ML estimates for materials that may not exist (not simulated directly)

Calculations on the Re (0001)/BP (110) interface with ML-r²SCAN+rVV10 (remark: this method failed a lab check) yield a work of separation W_sep of 3.4 J/m^2. Calculations on the W (110)/Mo-terminated Mo3Si (110) interface with ML-r²SCAN+rVV10 (remark: this method failed a lab check) yield a work of separation W_sep of 5.2 J/m^2.